Machine-learning estimates, not calculations

| crystal | theory | remark | ideal work of separation [J m-2] |
|---|---|---|---|
| tetragonal MoO2(100) on top of MgCl2(0001) | ML-estimated r²SCAN+rVV10 | this method failed a lab check: work of separation | 0.14 |
| I4/mcm Ni2B(110) on I41/amd Sn(110) | ML-estimated r²SCAN+rVV10 | - | 3.42 |
| P63/mmc MnSb(10-10) on Fm-3m ThSe(100) | ML-estimated r²SCAN+rVV10 | - | 1.4 |
| P-62m Pd2Ge(11-21) on P63/mmc WSe2(0001) | ML-estimated r²SCAN+rVV10 | this method failed a lab check: work of separation | 0.62 |
| PtCoO2(0001) on top of Ru2Si(010) | ML-estimated r²SCAN+rVV10 | - | 5.7 |
| Co2FeGa(111) on top of Sr2Ge(100) | ML-estimated r²SCAN+rVV10 | this method failed a lab check: work of separation | 2.06 |
| I4/mcm W5Si3(110) on P3221 SiO2(10-11) | ML-estimated r²SCAN+rVV10 | this method failed a lab check: work of separation | 2.69 |
| TiSb2(110) on top of Na(110) | ML-estimated r²SCAN+rVV10 | - | 1.2 |